Estimates for ideal, clean interfaces

Crystal & Method & Remark & Result \\
\hline
P-3m1 TiTe2(0001) on Cmc21 Ag2GeS3(110) & surrogate r2SCAN+rVV10 & this method failed a lab check: work of separation & work of separation (WoS) 0.22 J m⁻² \\
I-4 Ti3Ge(110) on P4/nmm HfSiS(001) & surrogate r2SCAN+rVV10 & - & work of separation (WoS) 1.81 J m⁻² \\
tetragonal Nb₃B₂(100) on a trigonal MgI₂(011̄1) substrate & surrogate r2SCAN+rVV10 & this method failed a lab check: work of separation & work of separation (WoS) 1.22 J m⁻² \\
tetragonal HfO₂(001) on a tetragonal Sr₂ZnN₂(001) substrate & surrogate r2SCAN+rVV10 & - & work of separation (WoS) 0.81 J m⁻² \\
orthorhombic Zn₂SnO₄(001) [spinel (100)] on a tetragonal MgH₂(110) substrate & surrogate r2SCAN+rVV10 & - & work of separation (WoS) 1.51 J m⁻² \\
D03 LaMg₃(110) on a D88 Ti₅Si₃(101̄1) substrate & surrogate r2SCAN+rVV10 & - & work of separation (WoS) 2.38 J m⁻² \\
P6/mmm BaAg5(10-10) on Fm-3m Ac(111) & surrogate r2SCAN+rVV10 & - & work of separation (WoS) 2.01 J m⁻² \\
B2 YAg(110) on a hexagonal NbB₂(112̄0) substrate & surrogate r2SCAN+rVV10 & - & work of separation (WoS) 3.14 J m⁻² \\
hexagonal ScB₂(0001) on a L10 MnPt(101) substrate & surrogate r2SCAN+rVV10 & - & work of separation (WoS) 4.59 J m⁻² \\
hexagonal Hf₅Al₃N(101̄0) on a monoclinic TaAs₂(201̄) substrate & surrogate r2SCAN+rVV10 & - & work of separation (WoS) 2.99 J m⁻² \\
R-3m NaTlO2(10-14) on Pn-3m SiC2N4(100) & surrogate r2SCAN+rVV10 & - & work of separation (WoS) 0.46 J m⁻² \\
rhombohedral PdCoO₂(011̄5) on a B2 ErMg(110) substrate & surrogate r2SCAN+rVV10 & - & work of separation (WoS) 4.35 J m⁻² \\
TaN(101̄0) (P6̄m2) on a tetragonal YPO₄(110) substrate & surrogate r2SCAN+rVV10 & this method failed a lab check: work of separation & work of separation (WoS) 0.57 J m⁻² \\
cubic Mo₃Si(100) on a cubic TiN(100) substrate & surrogate r2SCAN+rVV10 & - & work of separation (WoS) 2.36 J m⁻² \\
bcc Nb(111) on a cubic Si(100) substrate & surrogate r2SCAN+rVV10 & this method failed a lab check: work of separation & work of separation (WoS) 4.34 J m⁻² \\
cubic HoTl(111) on a cubic Ir(110) substrate & surrogate r2SCAN+rVV10 & - & work of separation (WoS) 4.46 J m⁻² \\
cubic Fe(110) on a hexagonal LaSeF(101̄0) substrate & surrogate r2SCAN+rVV10 & this method failed a lab check: work of separation & work of separation (WoS) 0.62 J m⁻² \\
α-Al(110) on a cubic PtSn₂(110) substrate & surrogate r2SCAN+rVV10 & - & work of separation (WoS) 1.54 J m⁻² \\
rock-salt TbAs(100) on a CsCl-type ThTe(110) substrate & surrogate r2SCAN+rVV10 & - & work of separation (WoS) 1.38 J m⁻² \\
Y(0001) deposited on AlF₃(112̄0) & surrogate r2SCAN+rVV10 & this method failed a lab check: a work of adhesion's change between two substrates & interfacial cleavage energy 1.09 J m⁻² \\
tetragonal Pd₄S(100) on a tetragonal AlGaAs₂(100) [zincblende (110)] substrate & surrogate r2SCAN+rVV10 & this method failed a lab check: work of separation & work of separation (WoS) 2.33 J m⁻² \\
fcc Rh(110) on a cubic Mg₂Sn(110) substrate & surrogate r2SCAN+rVV10 & this method failed a lab check: work of separation & work of separation (WoS) 3.71 J m⁻² \\
trigonal La₂O₃(0001) on an orthorhombic BaPdS₂(010) substrate & surrogate r2SCAN+rVV10 & - & work of separation (WoS) 0.66 J m⁻² \\
L21 Co₂FeAl(111) on an orthorhombic LaOS(110) substrate & surrogate r2SCAN+rVV10 & this method failed a lab check: work of separation & work of separation (WoS) 2.11 J m⁻² \\